Estimates, from a fitted model

For each compound: ML-estimated electron work function [eV]; ML-estimated volume per atom [Å³/atom]; ML-estimated shear modulus [GPa]
MnCaSeF is 3.74 18.46 32.6
GdZr6 is 3.68 24.2 36.6
Hg3Rh is 4.30 20.2 22.2
Sr5Si6 is 2.17 27.2 30.6
BiSbTeS2 is 5.25 27.5 18.6
Ge6Se is 4.73 21.9 34.2
MnH4Eu3SeN3Cl is 3.63 15.62 26.1
BiAs0.7Al0.3TeSe2 is 5.35 27.8 17.8
RhAlSr3O6 is 3.55 13.05 71
Ni4Zr is 4.68 12.63 81
MgBaSeF is 3.27 22.6 27.8
Lu3GdO6 is 3.69 14.33 73
Ga1.98Sn0.02Te3 (C2/m) is 4.57 31.2 15.6
SnInSe is 4.35 29.8 15.5
La5B6 is 2.28 19.13 44.0
Co0.9Fe0.1 is 4.56 11.31 80
Pt1.11Te0.3Ir0.7 is 5.31 15.76 71
Sn4FeMn2 is 4.32 18.54 44.7
SnHo2Ge2 is 4.02 22.4 39.2
TlBi0.5Sb0.5Te2 is 4.75 33.3 19.4
AsC4Cu2H12I5 is 4.92 17.33 5.3
TlAs(PSe3)2 is 5.09 26.0 11.1
Y3S4 (C2/m) is 3.56 22.4 36.7
tetragonal CeAl1.04Si0.96 (No. 141) is 3.63 21.8 56